Estimated by a model fitted to DFT

Pb (001)/fluorite-type PbF2 (110)
functional: estimated r2SCAN+rVV10
remark: this method failed a lab check: a work of adhesion's change between two substrates
W_sep: 0.33 J/m^2

Pnma SrIn2O4(100) on R-3m RbTmO2(0001)
functional: estimated r2SCAN+rVV10
W_sep: 1.07 J/m^2

Fe3Al2Si4 (001)/Ta4N5 (100)
functional: estimated r2SCAN+rVV10
W_sep: 2.77 J/m^2

Ir3Ge7 (100)/Y3Ge5 (001)
functional: estimated r2SCAN+rVV10
W_sep: 2.03 J/m^2